Estimates, from a fitted model

# ML-estimated formation enthalpy [eV/atom]; ML-estimated volume per atom [Å³/atom]
ThAg$_2$ZnS$_4$ | -1.11 21.8
IrUO$_6$ | -1.98 15.19
Pa3PrCl18 | -2.09 30.1
Mg$_6$O$_{16}$Sn$_4$U | -2.67 11.32
NiU | -0.20 17.63
Th$_{0.26}$Ce$_{0.74}$O$_2$ | -3.90 13.60
TiU | -0.05 19.72
Ac2LaBr9 | -2.39 32.8
BaUS4 | -1.81 25.3
Th3Ag4 | -0.18 24.3
Cs6ThS4O17 | -2.28 19.25
Th$_2$BaB$_4$O$_{11}$ | -3.29 12.70
U$_{2.4}$Pt$_{0.6}$O$_6$ | -3.24 13.76
strontium plutonate | -3.45 15.48
PuLiCs$_2$Cl$_6$ | -2.38 30.0
Cs2UI4O2 (C2/m) | -1.96 38.8
PuTeO$_5$ | -2.17 13.85
Am$_2$LaSb$_3$ | -1.21 31.9
Al$_3$Th | -0.42 21.5
PuNaCs$_2$F$_6$ | -3.49 19.16
Co$_2$VTh$_6$Ge$_4$ | -0.70 22.8
Fe5O12Th0.08Y2.92 | -2.60 11.90
AmSe$_2$ | -1.67 23.7